Approximate values: calculated results with some random noise added.

For a system consisting of diffusion of Ru-site Ti via Ru vacancies in hcp ruthenium metal (P63/mmc, no. 194), the approximate DFT-r2SCAN diffusion activation energy is 5.28 eV.
The approximate r2SCAN+rVV10 with HSE06 band edges value of the valence band offset E_v(SnO2) − E_v(ThCu2P2) for the P42/mnm SnO2 (100)/P-3m1 ThCu2P2 (10-11) interface is -2.78 eV.
Note on Na as an interstitial at the interface of Si0.5Ge0.5 on Si(110) (1.19×10¹⁴ per cm²) (remark: the alloy is an ordered stand-in): segregation energy relative to bulk silicon with approximate DFT-HSE06 is -0.25 eV.
Density functional theory with approximate r2SCAN+rVV10 with HSE06 band edges puts the Schottky barrier Φ_n for Fd-3m LaRh2 (110)/F-43m InAs (110) (remark: this method failed a lab check: a barrier's change between two metals on one substrate) at about -0.46 eV.
The approximate r2SCAN+rVV10 with HSE06 band edges value of the conduction band offset E_c(MoSeS) − E_c(WSeS) for MoSeS on WSeS is -0.30 eV.
Turning to the Hf(La)–V(La) complex in hexagonal lanthanum(III) oxide (P-3m1, no. 164) (remark: a level of Hf_La(0) may be missing; the host may rearrange around v_La(0)), the approximate DFT-HSE06 E_bind for neutral defects (energy cost of separating the pair) amounts to about 5.09 eV.
Turning to Ta on Zr's site next to interstitial H in monoclinic ZrO2 (P21/c), the approximate DFT-HSE06 E_bind for neutral defects (energy cost of separating the pair) amounts to 1.94 eV.
For the Ge(Al)–Li(Al) complex in wurtzite aluminum nitride, we find the approximate DFT-HSE06 E_c − ε(0/-) to be about 4.56 eV.
Checked the approximate r2SCAN+rVV10 with HSE06 band edges conduction band offset E_c(LaAlO3) − E_c(Dy2O3) for Pm-3m LaAlO3(110) on Ia-3 Dy2O3(110) (remark: 4f levels left out) and got about -0.8 eV.
We consider the Li(Zn)–H(i) complex in sphalerite zinc(II) selenide, for which the approximate DFT-HSE06 E_bind for E_F at the VBM (energy cost of separating the pair) is about 0.4 eV.
The approximate DFT-r2SCAN number for the segregation energy relative to bulk silicon of Br as an interstitial at the interface of Ge on Si(001) (0.84×10¹⁴ per cm²) is -0.48 eV.
